Surrogate-model predictions

1. ZrO2 in P42/nmc, Be migration by the interstitial mechanism, tetragonal, charge +2: ML-estimated r2SCAN migration barrier 1.1 eV
2. zinc-blende boron nitride, Sr_B–S_N complex: ML-HSE06 pairing energy (isolated defects minus complex) for (S_N–Sr_B)^2+ formed from S_N^+ + Sr_B^+ 0.15 eV
3. strontium titanate (SrTiO3) in I4/mcm, F_i migration, tetragonal, 1+ charge state: ML-predicted HSE06 migration barrier 2.1 eV
4. In2O3 in Ia-3, C migration by the interstitial mechanism, bixbyite, charge +4: estimated r2SCAN migration barrier 1.77 eV
5. cubic diamond (carbon), Si_C–In_C complex: surrogate HSE06 (remark: shallow levels aren't counted) trap level Et − Ev (+/0) 2.24 eV
6. silica (SiO2) in P3_221, Au_i migration, α-quartz, neutral charge state: ML-estimated HSE06 migration barrier 0.28 eV
7. 2H-molybdenum disulfide, Fe_i–Ge_Mo complex: ML-predicted HSE06 pairing energy (isolated defects minus complex) for (Ge_Mo–Fe_i)^0 formed from Ge_Mo^- + Fe_i^+ 1.6 eV
8. rhombohedral perovskite lanthanum aluminate, O_i–Br_O complex: estimated HSE06 pairing energy (isolated defects minus complex) for EF at the VBM -0.27 eV
9. monoclinic hafnium oxide, K_i–La_Hf complex: estimated HSE06 pairing energy (isolated defects minus complex) for Fermi level at the host's own trapped hole's level 0.01 eV
10. zinc-blende gallium arsenide in F-43m, V_Ga–Sc_Ga complex: ML-estimated HSE06 (remark: shallow levels aren't counted) trap level Et − Ev (0/-) 0.22 eV
11. monoclinic gallium oxide, O_i–V_Ga complex: ML-estimated HSE06 pairing energy (isolated defects minus complex) for neutral pair from neutral constituents 2.35 eV
12. rutile SnO2 in P42/mnm, C on Sn's site next to interstitial Li: surrogate HSE06 pairing energy (isolated defects minus complex) for (C_Sn–Li_i)^2+ formed from C_Sn^+ + Li_i^+ 0.57 eV